Estimated by a model fitted to DFT

Compound	Functional	Remark	Interfacial work of separation [J m⁻²]
film of TiIr3 (111) on lanthanum rhodate (110)	ML-r²SCAN+rVV10	this method failed a lab check: work of separation	2.9